{"formula": "Ca5O13Zn3", "sg": "P63/m", "case": "temp. 300 K", "xc": "ML-r2SCAN meta-GGA", "frequency below which heat is carried (90%) [cm-1]": 180}
{"formula": "Ac3GeO12Rb3Ti2", "sg": "P4/nmm", "xc": "ML-r²SCAN shifted to the HSE06 gap", "efficiency of an ideal solar cell 0.5 μm thick by direct absorption [%]": 0}
{"formula": "C4LaRh", "sg": "P6/mmm", "xc": "ML-r2SCAN meta-GGA", "interband ε2 (1 eV)": 18}
{"formula": "B4PdY", "sg": "I4/mmm", "xc": "ML-r2SCAN meta-GGA", "Young's modulus [GPa]": 298}